Values estimated by a neural network for known or invented materials (not simulated directly).

- Hf3Ir2Zn3 (P-62m): ML-r²SCAN width of the hyperbolic region 0.00 eV
- FeSc2Se4 (I-4): ML-r²SCAN stiffness matrix element C12 41 GPa
- V2GeTaSe6 (Pm): ML-r2SCAN+rVV10 largest atom-resolved magnetic moment 1.9 μ_B
- La2MgNi4Sn3 (P-4m2): ML-r²SCAN spin polarization P of the electric current 14 %